Machine-learning estimates, not calculations

ML-predicted r2SCAN+rVV10 gives Fm-3m Ir(111)/P6$_3$/mmc ScTe(10-10) an ideal work of separation (W$_{sep}$) of 2.1 J/m^2.
ML-predicted r2SCAN+rVV10 predicts that Fm-3m TaN(100) on Pnma LaAsTe(101) (remark: this method failed a lab check: work of separation) has an ideal work of separation (W$_{sep}$) of 1 J/m^2.
ML-predicted r2SCAN+rVV10 predicts that Fm-3m Co$_2$MnSn(111)/Cmcm YGe$_3$(021) has an ideal work of separation (W$_{sep}$) of 3.5 J/m^2.
ML-predicted r2SCAN+rVV10 gives C2/m TaAs$_2$(10-1)/Fm-3m ThSe(100) an ideal work of separation (W$_{sep}$) of 1.6 J/m^2.
ML-predicted r2SCAN+rVV10 gives I4/mcm Hf$_2$Ge(112)/P2$_1$/m HfS$_3$(001) (remark: this method failed a lab check: work of separation) an ideal work of separation (W$_{sep}$) of 2.3 J/m^2.
ML-predicted r2SCAN+rVV10 predicts that P2$_1$3 RhSi(110)/P4/mmm TiAl(101) has an ideal work of separation (W$_{sep}$) of 3.3 J/m^2.
ML-predicted r2SCAN+rVV10 predicts that I-42d ZnCN$_2$(110)/I-42m Cu$_2$ZnGeSe$_4$(101) has an ideal work of separation (W$_{sep}$) of 0.8 J/m^2.
ML-predicted r2SCAN+rVV10 gives Pnma IrSi(101)/P6$_3$/mmc Cd(10-10) an ideal work of separation (W$_{sep}$) of 1.8 J/m^2.
ML-predicted r2SCAN+rVV10 gives I4/mcm Hf2Ge(101) on Fddd TiSi2(010) an ideal work of separation (W$_{sep}$) of 3.2 J/m^2.
ML-predicted r2SCAN+rVV10 predicts that I4$_1$/amd YSi$_2$(101)/F-43m GaAs(110) (remark: this method failed a lab check: work of separation) has an ideal work of separation (W$_{sep}$) of 1.3 J/m^2.
ML-predicted r2SCAN+rVV10 gives Pm-3m SrMg(100)/Cmcm Zr$_3$AlN(001) an ideal work of separation (W$_{sep}$) of 2 J/m^2.
ML-predicted r2SCAN+rVV10 gives I4/mcm Fe$_2$B(001)/Fd-3m C(100) (remark: this method failed a lab check: work of separation) an ideal work of separation (W$_{sep}$) of 5.3 J/m^2.
ML-predicted r2SCAN+rVV10 predicts that I4/mcm V5Si3(100) on I41md NbP(001) has an ideal work of separation (W$_{sep}$) of 5.8 J/m^2.
ML-predicted r2SCAN+rVV10 gives P4/mbm YB$_4$(001)/Ia-3 In$_2$O$_3$(100) (remark: this method failed a lab check: work of separation) an ideal work of separation (W$_{sep}$) of 3.2 J/m^2.
ML-predicted r2SCAN+rVV10 predicts that P4/mmm Ba$_2$Nb$_5$O$_9$(001)/P6/mmm LaZn$_5$(10-10) has an ideal work of separation (W$_{sep}$) of 1.9 J/m^2.
ML-predicted r2SCAN+rVV10 gives Cmcm VB(010)/Fm-3m TbAs(100) an ideal work of separation (W$_{sep}$) of 3.1 J/m^2.
ML-predicted r2SCAN+rVV10 predicts that I4/mmm HfH$_2$(101)/R-3m BaSiF$_6$(11-20) (remark: this method failed a lab check: work of separation) has an ideal work of separation (W$_{sep}$) of 0.4 J/m^2.
ML-predicted r2SCAN+rVV10 gives Pm-3n Mo$_3$Ga(110)/Fm-3m Al(100) an ideal work of separation (W$_{sep}$) of 4.6 J/m^2.
ML-predicted r2SCAN+rVV10 predicts that P4/mbm Hf3Ge2(111) on P4/mbm Ta3B2(100) has an ideal work of separation (W$_{sep}$) of 3.8 J/m^2.
ML-predicted r2SCAN+rVV10 gives Cmcm TaB(010)/Fm-3m LiH(100) (remark: this method failed a lab check: work of separation) an ideal work of separation (W$_{sep}$) of 1.8 J/m^2.
ML-predicted r2SCAN+rVV10 predicts that Fm-3m Cu(111)/Immm Rb$_2$PtS$_2$(001) (remark: this method failed a lab check: work of separation) has an ideal work of separation (W$_{sep}$) of 0.6 J/m^2.
ML-predicted r2SCAN+rVV10 predicts that Cmcm LaRh(111)/P6$_3$/mmc Ho(0001) has an ideal work of separation (W$_{sep}$) of 2.3 J/m^2.
ML-predicted r2SCAN+rVV10 gives P42/nmc HfO2(001) on I4/mmm Sr4As2O(001) an ideal work of separation (W$_{sep}$) of 1.2 J/m^2.
ML-predicted r2SCAN+rVV10 predicts that P4/mmm TiAlN$_2$(001) [rock salt (100)]/C2/m As$_2$Te$_3$(100) (remark: this method failed a lab check: work of separation) has an ideal work of separation (W$_{sep}$) of 0.8 J/m^2.
ML-predicted r2SCAN+rVV10 gives I4/m Zr5Te4(100) on Pm-3m NdHg(110) an ideal work of separation (W$_{sep}$) of 1.3 J/m^2.
ML-predicted r2SCAN+rVV10 predicts that Au(001) on TiB(101) (FeB structure) (remark: this method has passed no lab check, and failed one on pairs that react) has a separation work of 3.1 J/m^2.
ML-predicted r2SCAN+rVV10 predicts that the Ni(111)–Al-terminated Nb$_2$AlC(0001) (211 MAX type) interface (remark: this method has passed no lab check, and failed one on pairs that react) has a separation work of 4.5 J/m^2.
ML-predicted r2SCAN+rVV10 predicts that R-3 MnTiO$_3$(01-12)/Fm-3m Rb$_2$Se(110) has an ideal work of separation (W$_{sep}$) of 0.6 J/m^2.
ML-predicted r2SCAN+rVV10 gives Fm-3m TbTe(100)/C2/m CuAl(11-2) an ideal work of separation (W$_{sep}$) of 1.3 J/m^2.
ML-predicted r2SCAN+rVV10 predicts that P6$_3$/mmc Os(10-11)/R3m MoS$_2$(0001) (remark: this method failed a lab check: work of separation) has an ideal work of separation (W$_{sep}$) of 1.4 J/m^2.
ML-predicted r2SCAN+rVV10 predicts that P6$_3$/mmc K$_3$Sb(0001)/R-3m RbDyO$_2$(0001) has an ideal work of separation (W$_{sep}$) of 0.6 J/m^2.
ML-predicted r2SCAN+rVV10 gives P-31m Ta$_2$N(0001)/P6$_3$/mmc Ta$_4$AlC$_3$(0001) an ideal work of separation (W$_{sep}$) of 6.1 J/m^2.